ML-r2SCAN with HSE06 band edges predicts that Sn at the In position (Sn_In) in BaIn2O4 (#11) (remark: further charges may be stable) has a transition level above valence band (0/-1) of 3.70 eV.
ML-r2SCAN with HSE06 band edges gives Mg on Al's site in ZnAlAsS (R3m) (remark: further charges may be stable) a transition level above valence band (0/-1) of 0.17 eV.
ML-DFT-HSE06 gives a S-on-In antisite defect (S_In) in zinc indium sulfide (#82) (remark: further charges may be stable) a transition level above valence band (0/-1) of 1.48 eV.
ML-r2SCAN with HSE06 band edges gives C at the N position (C_N) in Ca4MgSi2N6 (#70) (remark: further charges may be stable) a transition level above valence band (0/-1) of 1.29 eV.
ML-DFT-HSE06 predicts that a native N interstitial (N_i) in silicon nitride (#184) (remark: further charges may be stable) has a transition level above valence band (0/-1) of 2.59 eV.
ML-DFT-HSE06 gives Ga at the Cd position (Ga_Cd) in CdBeS2 (#33) (remark: further charges may be stable) a transition level above valence band (0/-1) of 3.00 eV.
ML-DD-RSH-CAM predicts that B at the Gd position (B_Gd) in Gd3ScO6 (#36) (remark: further charges may be stable) has a transition level above valence band (0/-1) of 5.58 eV.
ML-r2SCAN with HSE06 band edges predicts that Rh on O's site in La2O2(SO4) (C2/c) (remark: further charges may be stable) has a transition level above valence band (0/-1) of 3.40 eV.
ML-r2SCAN with HSE06 band edges predicts that N at the O position (N_O) in RbHg2O2 (#12) (remark: further charges may be stable) has a transition level above valence band (0/-1) of 1.79 eV.
ML-DFT-HSE06 gives N at the O position (N_O) in Al2SnO4F2 (#62) (remark: further charges may be stable) a transition level above valence band (0/-1) of 2.75 eV.
ML-DFT-HSE06 gives K at the Ba position (K_Ba) in Ba3CdPtO6 (#167) (remark: further charges may be stable) a transition level above valence band (0/-1) of 0.38 eV.
ML-r2SCAN+rVV10 with HSE06 band edges gives N at the S position (N_S) in RbErS2 (#166) (remark: further charges may be stable; 4f levels left out) a transition level above valence band (0/-1) of 0.87 eV.
ML-DFT-HSE06 gives Hf at the In position (Hf_In) in indium phosphide (#216) (remark: further charges may be stable) a transition level above valence band (0/-1) of 1.71 eV.
ML-DFT-HSE06 gives a Sb-on-Pa antisite defect (Sb_Pa) in PaFeSb (#216) (remark: further charges may be stable) a transition level above valence band (0/-1) of 0.75 eV.
ML-DD-RSH-CAM gives N at the Se position (N_Se) in Ag2AsSe3 (#19) (remark: further charges may be stable) a transition level above valence band (0/-1) of 0.25 eV.
ML-DD-RSH-CAM gives Se vacancy in GeSiSe4 (I-4) (remark: further charges may be stable) a transition level above valence band (0/-1) of 2.25 eV.
ML-r2SCAN with HSE06 band edges predicts that Nb at the Zr position (Nb_Zr) in Ba3Zr4Ti2O15 (#2) (remark: further charges may be stable) has a transition level above valence band (0/-1) of 4.37 eV.
ML-r2SCAN with HSE06 band edges gives Si at the N position (Si_N) in copper(I) thiocyanate (#160) (remark: further charges may be stable) a transition level above valence band (0/-1) of 1.42 eV.
ML-DFT-HSE06 predicts that a native Be interstitial (Be_i) in HgBeSe2 (#122) (remark: further charges may be stable) has a transition level above valence band (0/-1) of 2.04 eV.
ML-DFT-HSE06 predicts that C at the Te position (C_Te) in silver gallium telluride (#122) (remark: further charges may be stable) has a transition level above valence band (0/-1) of 0.15 eV.
ML-DD-RSH-CAM gives Mg at the Ga position (Mg_Ga) in Ga4Sb3As (#215) (remark: further charges may be stable) a transition level above valence band (0/-1) of 0.00 eV.
ML-DFT-HSE06 predicts that Cd on Ag's site in LiAgBi2S4 (P2/m) (remark: further charges may be stable) has a transition level above valence band (0/-1) of 1.16 eV.
ML-DFT-HSE06 predicts that Cu at the Sb position (Cu_Sb) in Zr2Pt2GaSb (#122) (remark: further charges may be stable) has a transition level above valence band (0/-1) of 0.29 eV.
ML-r2SCAN+rVV10 with HSE06 band edges predicts that Al at the Si position (Al_Si) in Bi2SiSe4 (#166) (remark: further charges may be stable) has a transition level above valence band (0/-1) of 0.48 eV.
ML-r2SCAN+rVV10 with HSE06 band edges gives S at the F position (S_F) in Li3TaCuO2F7 (#5) (remark: further charges may be stable) a transition level above valence band (0/-1) of 2.69 eV.
ML-r2SCAN with HSE06 band edges predicts that Ir at the Hf position (Ir_Hf) in Hf3SnO8 (#3) (remark: further charges may be stable) has a transition level above valence band (0/-1) of 2.97 eV.
ML-r2SCAN with HSE06 band edges gives K on Ba's site in BaHfN2 (P4/nmm) (remark: further charges may be stable) a transition level above valence band (0/-1) of 0.01 eV.
ML-r2SCAN+rVV10 with HSE06 band edges gives Mg vacancy in Mg2SnSe2I2 (R-3m) (remark: further charges may be stable) a transition level above valence band (0/-1) of 0.10 eV.
ML-DFT-HSE06 gives an Ag-site vacancy (V_Ag) in Ag2CdGeTe3S (#8) (remark: further charges may be stable) a transition level above valence band (0/-1) of 0.04 eV.
ML-r2SCAN+rVV10 with HSE06 band edges gives N at the O position (N_O) in C2H5NaO6P2Zn (#14) (remark: further charges may be stable) a transition level above valence band (0/-1) of 3.27 eV.
ML-r2SCAN with HSE06 band edges gives Li at the Sr position (Li_Sr) in Sr2ZnAs2 (#139) (remark: further charges may be stable) a transition level above valence band (0/-1) of 0.02 eV.